Crystal; Symmetry; Functional; Remark; Result
Ru2Nb; I4/mmm; ML-DFT (PBEsol); -; electrical resistivity at 300 K 16.5 micro-ohm cm
amorphous SiO2/HfO2 with an oxide layer of 75% Po and 25% Tc; -; ML-r2SCAN meta-GGA; "a learned potential made the glass; this method failed a lab check; the HfO2 is largely crystalline"; ΔVth -0.753 V